Estimated by a model fitted to DFT

| Formula | Theory | Remark | Work of separation [J/m²] |
|---|---|---|---|
| rutile-structured SiO₂(110) with an Al(001) overlayer | estimated r2SCAN+rVV10 | this method failed a lab check: a work of adhesion's change between two substrates | 0.95 |
| Cu₃TaS₄(100)/SrBi₂Ta₂O₉(100) interface | estimated r2SCAN+rVV10 | - | 0.74 |
| P63/mmc Sr(10-11) on Fm-3m Ag(111) | estimated r2SCAN+rVV10 | - | 1.57 |
| PdHg(101)/Ba₄Ta₂O₉(10-12) interface | estimated r2SCAN+rVV10 | this method failed a lab check: work of separation | 0.71 |